Values estimated by a neural network for materials that may not exist.

[an ML model of a dielectric-dependent hybrid + SOC] BaGe0.5Hf0.5O3/BiLuO3 heterostructure on a (001) Ba0.5Pb0.5Sn0.5Ti0.5O3 substrate (remark: this method failed a lab check): barrier height for holes going from BaHf0.5Ge0.5O3 to BiLuO3 = -1.4 eV
[ML-r²SCAN+rVV10] C10H22ZnO2 (No. 15): hole effective mass m_h* = 9 m₀
[ML-DFT-r2SCAN] SnCe2S5 (No. 55): formation energy from the elements = -1.7 eV/atom
[ML-r²SCAN+rVV10 with HSE06 band edges] Ge3TeSe2 (No. 156), iodine at the tellurium position, under the most favorable growth conditions for the defect (remark: further charges may be stable): formation energy ΔE_f with the Fermi level at the center of the bandgap = 1.3 eV
[ML-r²SCAN+rVV10] fcc copper (110) on a cubic hafnium dodecaboride (111) substrate (remark: this method failed a lab check): ideal work of separation = 3.7 J m⁻²
[ML-r²SCAN with hybrid band edges] amorphous B0.7Ga0.3O1.29N0.14/ML molybdenum disulfide interface (remark: a learned potential made the glass; this method failed a lab check): conduction-edge offset (barrier for electrons) = 2.1 eV
[ML-DFT-r2SCAN] Zr3SiN (No. 63): intrinsic resistivity at 300 K = 35 μΩ-cm
[ML-r²SCAN+rVV10 with HSE06 band edges] monolayer WSe2 on In(101) (remark: this method failed a lab check): n-type barrier height = 0.5 eV
[ML-DFT-HSE06] TiK2OS2(010) slab (No. 15), from the bulk band edges: ionization potential = 4.7 eV
[ML-r²SCAN+rVV10] amorphous Si35Zr30Al29Ti6 oxide (remark: a learned potential made the glass): E = 101 GPa
[ML-r²SCAN+U] UCrBa2O6 (No. 225): hole effective mass m_h* = 6 m₀
[ML-DFT-r2SCAN] Fe3Mg2As2 (No. 12): plasma energy = 2.1 eV
[ML-DFT-r2SCAN] Ir4Si(01-15) slab (No. 166): r²SCAN ΔE_ads(H) = -0.7 eV
[ML-r²SCAN+rVV10] ZrScN2 (P4/mmm), (110) surface: surface formation energy = 1.7 J m⁻²
[ML-r²SCAN on a learned potential's paths] La5Ni2Cu (I4/mcm), Ni migration by the vacancy mechanism, path: the easiest: migration energy barrier = 0.8 eV
[ML-r²SCAN+rVV10] La2SbTe (No. 59): bulk modulus K = 59 GPa
[ML-DFT-HSE06] Cr3KS3 (No. 176): predicted band gap = 1.9 eV
[ML-DFT-r2SCAN] YRh2 on AlGaN2(0001): interface energy E_int = 0.9 J m⁻²
[ML-r²SCAN+U+rVV10] C4H8MnCl2O6 (C2/c): predicted band gap = 4.0 eV
[ML-r²SCAN+rVV10] chromium (110) deposited on titanium monosilicide (110) (remark: this method failed a lab check): ideal work of separation = 3.5 J m⁻²
[ML-DFT-r2SCAN] SrCa8N6 (C2/m), (10-1) surface: surface formation energy = 0.7 J m⁻²
[ML-DFT-r2SCAN] RbAlF4 (P21/m): static relative permittivity = 5.6
[ML-r²SCAN+rVV10] H9C8(001) slab (No. 4): ionization potential = 4.8 eV
[ML-DFT-r2SCAN] Ga4Sr3O9(110) slab (No. 35): ionization potential = 5.5 eV